ML-r2SCAN+rVV10 gives monoclinic C10H16CuIN4S2 [C2/c, No. 15] a bulk modulus of 13.1 GPa. ML-DFT (r2SCAN) gives O dissolved in Ta at 650 K a free energy of segregation to grain boundaries of -1.37 eV.